Estimated by a model fitted to DFT

Im-3m Cr(110) on Pm-3n W(111); ML-r²SCAN+rVV10; work of separation (WoS): 4.7 J/m²
tetragonal PdHg(101) grown on rhombohedral TlSbTe2(11-20); ML-r²SCAN+rVV10 (remark: this method failed a lab check: work of separation); work of separation (WoS): 0.9 J/m²